- CaIrCl₆·2H₂O [P2₁/c]: ML-r2SCAN estimated bandgap energy 0.37 eV
- Ba2Pd4In3Ga [F-43m]: ML-r2SCAN estimated bandgap energy 0.00 eV